Rough figures, taken from calculations and perturbed at random

approximate hybrid DFT (HSE06) predicts that an aluminum–oxygen divacancy in α-Al2O3 has a (-/2-) level relative to the valence band maximum of 5.42 eV. approximate DFT (r2SCAN) gives the boron–vacancy pair moving on the carbon sublattice in 4H-SiC (No. 186) (q=+1) a migration energy in the (0 0 1) plane of 5.5 eV. approximate hybrid DFT (HSE06) predicts that a vacancy of O next to a vacancy of O in monoclinic ZrO2 (P21/c) has a (0/-) level's depth below the conduction band minimum of 0.57 eV. approximate hybrid DFT (HSE06) gives a tantalum-on-hafnium substitution next to interstitial nitrogen in baddeleyite-type HfO2 (remark: Ta_Hf–N_i(-2) can rearrange into a lower defect; Ta_Hf–N_i can rearrange into a lower defect) a (2-/3-) level relative to the valence band maximum of 5.29 eV. approximate hybrid DFT (HSE06) predicts that zinc on a lattice site next to interstitial fluorine in Si has an E_bind for E_F at the CBM (positive means attraction) of 1.22 eV. approximate hybrid DFT (HSE06) predicts that a boron-on-aluminum substitution next to a boron-on-aluminum substitution in AlN (remark: some electrons of B_Al–B_Al(-2) may be the host's own) has a (0/2-) level relative to the valence band maximum of 5.58 eV. approximate hybrid DFT (HSE06) gives a boron-on-silicon substitution next to a gallium-on-silicon substitution in α-quartz SiO2 (remark: the host may rearrange around B_Si–Ga_Si(0)) an E_bind for B_Si^{×} + Ga_Si^{×} -> (B_Si–Ga_Si)^{×} (positive means attraction) of 0.93 eV. approximate hybrid DFT (HSE06) predicts that magnesium on a lattice site next to phosphorus on a lattice site in diamond (C) has a (0/-) level relative to the valence band maximum of 3.53 eV. approximate hybrid DFT (HSE06) gives a zinc-on-gallium substitution next to a missing gallium atom in GaN (remark: Zn_Ga–v_Ga can rearrange into a lower defect) an E_bind for Zn_Ga′ + v_Ga^{×} -> (Zn_Ga–v_Ga)′ (positive means attraction) of 0.21 eV. approximate hybrid DFT (HSE06) predicts that a carbon-on-nitrogen substitution next to a missing boron atom in h-BN (No. 194) (remark: C_N–v_B can rearrange into a lower defect) has a (-/2-) level relative to the valence band maximum of 3.09 eV. approximate hybrid DFT (HSE06) predicts that Re on W's site next to a vacancy of S in 2H-WS2 (P63/mmc) has a (0/-) level relative to the valence band maximum of 0.72 eV.